| formula | space group | method | predicted gap at face [eV] |
|---|---|---|---|
| (110) FeHg₆Te₈V surface | P-43m | ML-r²SCAN+rVV10 | 0.11 |